| Crystal | Functional | Remark | Estimated E_g (Tauc) [eV] |
|---|---|---|---|
| amorphous Si0.69Sr0.31O1.566N0.082 | ML-r²SCAN with HSE06's shift | a learned potential made the glass; this method failed a lab check | 5.97 |
| amorphous (Y2O3)0.541(ZrO2)0.23(Al2O3)0.098(HfO2)0.131 | ML-r²SCAN with HSE06's shift | a learned potential made the glass; this method failed a lab check | 5.40 |
| amorphous (SiO2)0.78(HfO2)0.15(SnO2)0.07 | ML-r²SCAN with HSE06's shift | a learned potential made the glass; this method failed a lab check | 5.66 |
| amorphous As34Si11Te55 | ML-r²SCAN with HSE06's shift | a learned potential made the glass; this method failed a lab check | 0.83 |
| amorphous Si0.95Sr0.05O1.232N0.479 | ML-r²SCAN with HSE06's shift | a learned potential made the glass; this method failed a lab check | 5.50 |
| amorphous (P2O5)0.458(Bi2O3)0.208(TiO2)0.333 | ML-r²SCAN with HSE06's shift | a learned potential made the glass; this method failed a lab check | 4.07 |
| amorphous (HfO2)0.924(TiO2)0.061(Al2O3)0.015 | ML-r²SCAN with HSE06's shift | a learned potential made the glass; this method failed a lab check | 4.57 |
| amorphous (Al2O3)0.76(Bi2O3)0.24 | ML-r²SCAN with HSE06's shift | a learned potential made the glass; this method failed a lab check | 4.14 |
| amorphous Hf33As20Te47 | ML-r²SCAN with HSE06's shift | a learned potential made the glass; this method failed a lab check | 1.48 |
| amorphous Si49Al28Hf23 oxide | ML-r²SCAN with HSE06's shift | a learned potential made the glass; this method failed a lab check | 6.15 |
| amorphous Ge33Te58Se9 | ML-r²SCAN with HSE06's shift | a learned potential made the glass; this method failed a lab check | 0.56 |
| amorphous (Al2O3)0.531(Y2O3)0.239(SrO)0.23 | ML-r²SCAN with HSE06's shift | a learned potential made the glass; this method failed a lab check | 5.58 |
| amorphous Al60Sc40 oxynitride with 50% N | ML-r²SCAN with HSE06's shift | a learned potential made the glass; this method failed a lab check | 3.96 |
| amorphous Ti46Al44Mg10 oxynitride with 22% N | ML-r²SCAN with HSE06's shift | a learned potential made the glass; this method failed a lab check | 3.62 |
| amorphous (ZrO2)0.64(Al2O3)0.124(HfO2)0.236 | ML-r²SCAN with HSE06's shift | a learned potential made the glass; this method failed a lab check | 5.24 |
| amorphous (SrO)0.422(B2O3)0.205(SiO2)0.373 | ML-r²SCAN with HSE06's shift | a learned potential made the glass; this method failed a lab check | 6.41 |
| amorphous (SiO2)0.85(Al2O3)0.036(ZnO)0.062(WO3)0.052 | ML-r²SCAN with HSE06's shift | a learned potential made the glass; this method failed a lab check | 5.36 |
| amorphous Si55K30P15 oxide | ML-r²SCAN with HSE06's shift | a learned potential made the glass; this method failed a lab check | 6.54 |
| amorphous Ta58Te42 | ML-r²SCAN with HSE06's shift | a learned potential made the glass; this method failed a lab check | 1.95 |
| amorphous As24Sb23Te42S11 | ML-r²SCAN with HSE06's shift | a learned potential made the glass; this method failed a lab check | 0.73 |
| amorphous Si69K31 oxide | ML-r²SCAN with HSE06's shift | a learned potential made the glass; this method failed a lab check | 6.12 |
| amorphous (Al2O3)0.59(Ta2O5)0.28(La2O3)0.13 | ML-r²SCAN with HSE06's shift | a learned potential made the glass; this method failed a lab check | 5.14 |
| amorphous In17Te28Se55 | ML-r²SCAN with HSE06's shift | a learned potential made the glass; this method failed a lab check | 0.92 |
| amorphous In36Sb21S43 | ML-r²SCAN with HSE06's shift | a learned potential made the glass; this method failed a lab check | 0.58 |
| amorphous Hf55Si45 oxide | ML-r²SCAN with HSE06's shift | a learned potential made the glass; this method failed a lab check | 5.90 |
| amorphous (TiO2)0.872(SrO)0.103(Al2O3)0.026 | ML-r²SCAN with HSE06's shift | a learned potential made the glass; this method failed a lab check | 4.10 |
| amorphous P7Se93 | ML-r²SCAN with HSE06's shift | a learned potential made the glass; this method failed a lab check | 1.48 |
| amorphous (CaO)0.734(Al2O3)0.266 | ML-r²SCAN with HSE06's shift | a learned potential made the glass; this method failed a lab check | 5.08 |
| amorphous (Ta2O5)0.465(Al2O3)0.289(BaO)0.246 | ML-r²SCAN with HSE06's shift | a learned potential made the glass; this method failed a lab check | 4.96 |
| amorphous Mo84Ir8B8 oxide | ML-r²SCAN with HSE06's shift | a learned potential made the glass; this method failed a lab check | 3.77 |
| amorphous Ti0.81Mg0.19O1.339N0.314 | ML-r²SCAN with HSE06's shift | a learned potential made the glass; this method failed a lab check | 3.45 |
| amorphous Al55Hf35Co10 oxynitride with 16% N | ML-r²SCAN with HSE06's shift | a learned potential made the glass; this method failed a lab check | 4.21 |